Values estimated by a neural network for known or invented materials:

With ML-r2SCAN meta-GGA, we obtain for tetragonal ScZr₂Al intermetallic (P4/mmm) an interband part of Im ε(ω) at a photon energy of 0.75 eV of 54.
With ML-r2SCAN meta-GGA, we obtain for cubic Ba₄LaSb₃O₁₂ (Im-3m) an interband part of Im ε(ω) at a photon energy of 0.75 eV of 0.56.
Calculations on monoclinic ScPdZn₁₁ intermetallic (C2/m) with ML-r2SCAN meta-GGA yield an interband part of Im ε(ω) at a photon energy of 0.75 eV of 67.
Calculations on tetragonal La₂Zn₂Ba intermetallic (P4/mbm) with ML-r2SCAN meta-GGA yield an interband part of Im ε(ω) at a photon energy of 0.75 eV of 52.